# Values estimated by a neural network for possibly hypothetical materials (not calculations)

| crystal | symmetry | system | functional | remark | formation energy (charge -1, Fermi level at VBM) [eV] |
|---|---|---|---|---|---|
| RaTa2O6 | P-31m | radium-site potassium (KRa), in the growth environment that most promotes this defect | ML-r2SCAN with HSE06 band edges | further charges may be stable | 2.6 |
| EuGaO3 | R3c | europium on the gallium site (EuGa), in the growth environment that most promotes this defect | ML-r2SCAN with HSE06 band edges | further charges may be stable | 4.4 |
| bismuth phosphate (BiPO4) | P3121 | oxygen-site nitrogen (NO), in the growth environment that most promotes this defect | ML-r2SCAN with HSE06 band edges | further charges may be stable | 4.9 |
| BiSbO4 | C2/c | Ir on Bi's site, in the growth that favours it most | ML-r2SCAN with HSE06 band edges | further charges may be stable | 4.9 |
| moskvinite KNa2YSi6O15 | - | silicon-site hafnium (HfSi), in the growth environment that most promotes this defect | ML-r2SCAN with HSE06 band edges | further charges may be stable | 8.4 |
| scandium molybdate (Sc2Mo3O12) | Pbcn | scandium on the molybdenum site (ScMo), in the growth environment that most promotes this defect | ML-r2SCAN with HSE06 band edges | further charges may be stable | 9.0 |
| Ca3Al2Si3S12 | Ia-3d | aluminum on the calcium site (AlCa), in the growth environment that most promotes this defect | ML-r2SCAN with HSE06 band edges | further charges may be stable | 4.9 |
| MnPO3F | P21/c | interstitial F, in the growth that favours it most | ML-r2SCAN+rVV10 with HSE06 band edges | further charges may be stable | 3.5 |
| benitoite-type KMgP3O9 | - | oxygen-site boron (BO), in the growth environment that most promotes this defect | ML-r2SCAN with HSE06 band edges | further charges may be stable | 8.5 |
| RbNaTe | P4/nmm | interstitial hydrogen (H_{i}), in the growth environment that most promotes this defect | ML-r2SCAN+rVV10 with HSE06 band edges | further charges may be stable | 3.8 |
| ThSiC2 | Cmce | carbon-site boron (BC), in the growth environment that most promotes this defect | ML-r2SCAN with HSE06 band edges | further charges may be stable | 1.8 |
| y-yttrium disilicate | - | oxygen-site nitrogen (NO), in the growth environment that most promotes this defect | ML-r2SCAN with HSE06 band edges | further charges may be stable | 4.8 |
| Ag2ZnGeSe4 | I-4 | Cu on Ge's site, in the growth that favours it most | ML-r2SCAN with HSE06 band edges | further charges may be stable | 1.9 |
| Zn3TeS2 | Cmc21 | S on Te's site, in the growth that favours it most | ML-r2SCAN with HSE06 band edges | further charges may be stable | 3.1 |
| strontium magnesium molybdate (Sr2MgMoO6) | I4/m | molybdenum interstitial (Mo_{i}), in the growth environment that most promotes this defect | ML-r2SCAN with HSE06 band edges | further charges may be stable | 7.8 |
| Ca4Sb2O | I4/mmm | calcium-site lithium (LiCa), in the growth environment that most promotes this defect | ML-r2SCAN+rVV10 with HSE06 band edges | further charges may be stable | 0.9 |
| BaBe2Si2S7 | Pmn21 | sulfur-site nitrogen (NS), in the growth environment that most promotes this defect | ML-r2SCAN with HSE06 band edges | further charges may be stable | 3.3 |
| zircon-type hafnium silicate | - | hafnium-site aluminum (AlHf), in the growth environment that most promotes this defect | ML-r2SCAN with HSE06 band edges | further charges may be stable | 4.9 |
| strontium selenide (SrSe) | Fm-3m | strontium vacancy (VSr), in the growth environment that most promotes this defect | ML-r2SCAN+rVV10 with HSE06 band edges | further charges may be stable | 3.4 |
| ZnIn2SnP4 | I-42m | indium-site magnesium (MgIn), in the growth environment that most promotes this defect | ML-r2SCAN with HSE06 band edges | further charges may be stable | 1.2 |
| Y3BS6 | Cmc21 | B on Y's site, in the growth that favours it most | ML-r2SCAN with HSE06 band edges | further charges may be stable | 4.1 |
| Al7BN8 | Cm | aluminum-site vanadium, in the growth environment that most promotes this defect | ML-r2SCAN with HSE06 band edges | further charges may be stable | 5.6 |
| GdMgVO5 | P21/c | Mg on Gd's site, in the growth that favours it most | ML-r2SCAN with HSE06 band edges | further charges may be stable | 3.7 |
| Ca3AlO6 | Cmc21 | aluminum on the calcium site (AlCa), in the growth environment that most promotes this defect | ML-r2SCAN with HSE06 band edges | further charges may be stable | 5.0 |